Calculated results with some random noise added

wurtzite AlN, pair made of germanium replacing aluminum and a native nitrogen interstitial (Ge<sub>Al</sub>–N<sub>i</sub>); approximate hybrid DFT (HSE06) (remark: the host may rearrange around Ge_Al–N_i(-4); Ge_Al–N_i(-4) may not be converged); transition level below conduction band (-2/-4) 0.6 eV